Approximate values: calculated results with some random noise added.

Approximate r2SCAN with HSE06 band edges ΦBn for YGa on 3C-SiC(110) (remark: this method failed its lab check): about 0.61 eV.
For the WC/Si (111) interface (remark: this method failed its lab check), the ΦBn expected from approximate r2SCAN with HSE06 band edges is about 0.78 eV.
[approximate r2SCAN+rVV10 with HSE06 band edges] The ΦBn for a tetragonal TaO2 (110)/trigonal La2O3 (01-11) stack (remark: this method failed a lab check: a barrier's change between two metals on one substrate) is 1.19 eV.
The table lists the approximate r2SCAN with HSE06 band edges ΦBn for the RhBi/4H-SiC (000-1) interface (remark: this method failed its lab check) as 1.2 eV.
Method: approximate r2SCAN with hybrid band edges; property: conduction band lineup (Al0.9Y0.1O1.5 measured from GaN); structure: the GaN/Al0.9Y0.1O1.5 interface (remark: a learned potential made the glass; this method failed a lab check: barrier for electrons); value: about 2.87 eV.
Estimated ΦBn for the TiCu2Al/3C-SiC (110) interface (remark: this method failed its lab check) (approximate r2SCAN with HSE06 band edges): 1.06 eV.
Method: approximate r2SCAN+rVV10 with HSE06 band edges; property: ΦBn; structure: an orthorhombic Ag3Sn (001)/orthorhombic MgTe2O5 (010) stack (remark: this method failed a lab check: a barrier's change between two metals on one substrate); value: 1.4 eV.
The approximate r2SCAN+rVV10 with HSE06 band edges functional places the ΦBn for an orthorhombic NiGe (011)/rhombohedral MgPSe3 (0001) stack (remark: this method failed a lab check: a barrier's change between two metals on one substrate) at about 0.6 eV.
Modelling the Sc/In2AsP (001) interface (remark: this method failed a lab check: a barrier's change between two contacts on one III–V crystal; this method failed a lab check: a barrier's change between two nitrides or other such compounds on Si or Ge) with approximate r2SCAN with HSE06 band edges, one finds that the ΦBn is -0.2 eV.
[approximate r2SCAN+rVV10 with HSE06 band edges] The ΦBn for a tetragonal WSi2 (110)/monoclinic PbTi3O7 (001) stack (remark: this method failed a lab check: a barrier's change between two metals on one substrate) is 1.1 eV.
The short answer is that the approximate r2SCAN with HSE06 band edges ΦBn for the SrSi/SiGe (110) interface is about 0.6 eV.
As for ZrN on α-Ga2O3(0001) (remark: this method failed its lab check), the ΦBn with approximate r2SCAN with HSE06 band edges comes out at 0.56 eV.
The approximate r2SCAN+rVV10 with HSE06 band edges ΦBn for K(110) on La-ended La2SiO5(010) (X1 oxyorthosilicate structure) is about 1.04 eV.
As for the Na/Cd2SeTe (110) interface (remark: this method failed a lab check: a barrier's change between two contacts on one III–V crystal; this method failed a lab check: a barrier's change between two nitrides or other such compounds on Si or Ge), the ΦBn with approximate r2SCAN with HSE06 band edges comes out at about 0.1 eV.
Applied to a B2 TbMg (100)/cubic ZnSe (100) stack (remark: this method failed a lab check: a barrier's change between two metals on one substrate; 4f levels left out), approximate r2SCAN+rVV10 with HSE06 band edges gives the ΦBn as 0.60 eV.
